formula, theory, remark, separation work [J m-2]
Pt(111)–A-type sesquioxide-type La2O3(0001) interface, ML-r2SCAN+rVV10, this method failed a lab check, 1.29
Fe(110)–paratellurite-type TeO2(101) interface, ML-r2SCAN+rVV10, this method failed a lab check, 2.05